Within ML-r2SCAN+rVV10, a-Ge–As–Te (80 at.% Ge, 16 at.% As and 4 at.% Te) (remark: a learned potential made the glass) is found to have a formation energy of 0.17 eV/atom. the GaP (001)–NiAs2 interface was studied in ML-r²SCAN, where its interface energy equals 1.01 J/m². Within ML-r2SCAN+rVV10 with HSE06 band edges, SrO (100) [Fm-3m]/PdS (110) [P4_2/m] is found to have a valence offset (film less substrate) of -0.11 eV. Li3RhCl6·4H2O (Immm) was studied in ML-HSE06, where its predicted band gap equals 3.65 eV.